| Compound | Space group | Method | Onset of direct absorption at 10 per μm [eV] |
|---|---|---|---|
| NaLi2P | Fm-3m, #225 | ML-r2SCAN+rVV10 shifted to the HSE06 gap | 3.25 |
| EuY3(TaO4)4 | Cm | ML-r2SCAN shifted to the HSE06 gap | 4.47 |